Within ML-DFT-r2SCAN, InTaO4 (space group P2/c) is found to have an isotopically pure average lattice thermal conductivity at 300 K (r2SCAN, BTE) of 12.3 W/m·K.

The Ba vacancy (V_Ba) in BaRaSe3S3 (space group R-3m) (in the growth that favours it most) was studied in ML-r2SCAN+rVV10 with HSE06 band edges (remark: further charges may be stable), where its formation energy (E_F = E_g/2) equals 0.79 eV.

the crystalline CrN–HfO2 interface, with 4.5 O/nm² at the interface was studied in ML-DFT-r2SCAN (remark: a learned potential made the glass; this method failed a lab check), where its effective metal work function equals 5.21 eV.

Ca47Mg2In2Ni7 (space group R3) was studied in ML-DFT-r2SCAN, where its predicted band-gap energy equals 0.00 eV.

Sr2CdCoO2Se2 (space group P3m1) was studied in ML-DFT-HSE06, where its predicted band-gap energy equals 2.97 eV.

Within ML-r2SCAN with HSE06's shift, Si0.66Hf0.24Al0.1O1.37N0.386 glass (remark: a learned potential made the glass; this method failed a lab check) is found to have a predicted optical band gap (Tauc) of 4.79 eV.

Within ML-DFT-r2SCAN, the neutral Mn vacancy (V_Mn) in Ba5Mn5Te (space group P-6m2) (Mn-rich) is found to have an E_f of 0.54 eV.

Within ML-DFT-r2SCAN, a dilute solid solution of chromium in Pr (space group Fm-3m) is found to have an E_sol relative to the pure solute element of 0.97 eV.

amorphous Hf53Mg32Ti15 oxide was studied in ML-r2SCAN with HSE06's shift (remark: a learned potential made the glass; this method failed a lab check), where its predicted optical band gap (Tauc) equals 4.42 eV.

MgSnN2 (space group R-3m) was studied in ML-DFT-HSE06, where its predicted band-gap energy equals 3.14 eV.

Ba30Y25B45 glass (at.%) was studied in ML-DFT-r2SCAN (remark: a learned potential made the glass), where its energy of formation ΔE_f equals -0.26 eV atom⁻¹.

Within ML-DFT-r2SCAN, BeMgSn2As4(101) (space group I-42m) (from the bulk band edges) is found to have an IP of 4.89 eV.

Within ML-r2SCAN+rVV10 with HSE06 band edges, TiN(110)/1L-HfSe2 (remark: this method failed a lab check) is found to have an n-SBH of 0.14 eV.

Within ML-r2SCAN+rVV10, Cu(111) on KTaO3(110) (cubic perovskite structure) (remark: this method failed a lab check) is found to have a W_sep of 0.80 J/m2.

The gallium–iridium anti-site defect pair in LaIrGa5 (space group P4/mmm) (charge: 0) was studied in ML-DFT-r2SCAN, where its energy cost of swapping two nearby atoms equals 2.01 eV.

Within ML-r2SCAN+rVV10, Zn4Sn2SeS3Cl8 (space group Pm) is found to have a shear modulus of 12.0 GPa.